Estimates, from a fitted model

# ML-estimated enthalpy of formation [eV/at.]; ML-estimated total thermal conductivity [W/(m K)]; ML-estimated nanoindentation hardness [gigapascals]
Eu2Co17: -0.04 22.4 3.9
TaBe2: -0.25 37.7 15
CuI2: -0.23 1.48 0.79
CdF3 [Pm-3n]: -1.9 2.60 1.7
Ca5Nb4O15: -3.2 1.93 6.5
Nb2SnO7: -2.5 3.19 9
Ga12Ir2Os3: -0.36 3.68 6.4
ScBe13: -0.19 74 10
Zr14Ni51: -0.46 19.8 6.7
F2Mn3: -1.6 4.95 4.2
SnGeO3: -1.7 10.2 6.8
Cs3SiS3: -1.4 0.58 1.1
Ba7Er2ZrMo4O20: -3.0 2.14 9
AlIO: -2.2 4.02 3.3
Be0.27Zn0.73O: -2.1 14.1 6.7
Lu5Mg3: -0.10 17.4 1.6